Values estimated by a neural network for possibly hypothetical materials (not simulated directly):

triclinic Ag8Zr4NbO4(PO4)7 (No. 1) / ML-r2SCANh / estimated energy gap 3.35 eV
cubic gold (Au) (No. 225), dilute Y impurity / ML-r2SCAN / enthalpy of solution from the pure element -2.72 eV